The (010) facet of KW2Se6 (Cmmm, orthorhombic) was studied in ML-r2SCAN, where its electron work function equals 3.04 eV.